Approximate values from a learned model for materials that may not exist (not calculations).

[ML-HSE06+SOC] junction between Zn0.0625Cd0.9375Te and Cd0.6875Mg0.3125S0.1875Te0.8125 (substrate: CdTe(001)) (remark: this method failed a lab check): electron barrier from the first layer into the second layer = 0.05 eV
[ML-HSE06 hybrid DFT] Rb8Sn4SO7 [Pc]: estimated band-gap energy = 2.67 eV
[ML-HSE06 hybrid DFT] MnGaO3 [P2_1]: E_f = -1.94 eV/atom
[ML-r2SCAN meta-GGA] ZrRuB [P-3m1]: bulk resistivity at room temperature = 40.4 micro-ohm cm